Estimated by a model fitted to DFT

With ML-estimated HSE06 hybrid DFT, we obtain for Be on Ga's site next to interstitial F in β-Ga2O3 (space group C2/m) (remark: shallow levels aren't counted) a transition level above valence band (-1/-2) of 2.2 eV.
Calculations on the (Mn(i)–N(O)) defect complex in alpha-Al2O3 (space group R-3c, #167) with estimated HSE06 hybrid DFT (remark: shallow levels aren't counted) yield a transition level above valence band (+4/+3) of 0.11 eV.
With surrogate HSE06 hybrid DFT, we obtain for the (B(Al)–As(N)) defect complex in AlN (remark: shallow levels aren't counted) a transition level above valence band (+2/+1) of 1.19 eV.
Calculations on the (S(O)–Br(O)) defect complex in bixbyite In2O3 (space group Ia-3, #206) with surrogate HSE06 hybrid DFT (remark: shallow levels aren't counted) yield a transition level above valence band (+7/+5) of 0.4 eV.